Formula; Symmetry; System; Method; Remark; Result
MnSn2Se4; #166; (0001) surface; ML-r2SCAN+rVV10; -; surface formation energy 0.16 J/m2
SiZr3N4; #65; -; ML-HSE06; -; predicted band gap 0.00 eV
CaSc2Be2Si2O10; #14; -; ML-r2SCAN; -; modulus of rigidity (G) 83 GPa
F-43m TiNiSn(110) on Fd-3m Si(100); -; -; ML-r2SCAN+rVV10; this method failed a lab check; separation work 2.72 J/m2
Cu(111) deposited on YTaO4(010) (M′-fergusonite structure); -; -; ML-r2SCAN+rVV10; this method failed a lab check; ideal work of separation (W_sep) 0.63 J/m2
La3Hf9Te4C7; #139; (001) surface; an ML model of the study of adsorption in HSE06+D4 (starting from r2SCAN's structures); -; energy of adsorption of hydrogen from D4-corrected HSE06 -0.17 eV
Al4PS3Cl3; #166; (0001) surface; an ML model of the study of adsorption in HSE06+D4 (starting from r2SCAN's structures); -; energy of adsorption of hydrogen from D4-corrected HSE06 1.61 eV
Fd-3m CoAl2O4(100) on Fm-3m ScB12(100), fit 2; -; -; ML-r2SCAN+rVV10; this method failed a lab check; separation work 3.04 J/m2
AlAsSb (Sb content 12.5%)/GaPSb (Sb content 31.25%) heterojunction, (001) orientation, at the in-plane lattice constant of AlAs; -; -; ML-HSE06 + SOC; this method failed a lab check; band offset VBM(AlAs0.875Sb0.125) − VBM(GaP0.6875Sb0.3125) -0.48 eV
TiRe on AlAs(110); -; -; ML-r2SCAN; -; interface energy E_int 0.74 J/m2
ZnInSb2; #122; (110) surface; ML-r2SCAN+rVV10; -; surface formation energy 0.53 J/m2
cubic YN(100)/tetragonal LaOF(101) interface; -; -; ML-r2SCAN+rVV10; this method failed a lab check; separation work 0.95 J/m2
Bi2CuIn8; #123; -; ML-r2SCAN; -; predicted band gap 0.00 eV
Pd(111) on TaN(11−20) (ε-TaN structure); -; -; ML-r2SCAN+rVV10; this method failed a lab check; ideal work of separation (W_sep) 2.60 J/m2
solid solution of zirconium in platinum at a temperature of 600 K; -; -; ML-r2SCAN; -; free energy of grain boundary segregation -0.18 eV
Ca2LaSiN; #123; -; ML-r2SCAN; -; modulus of rigidity (G) 54 GPa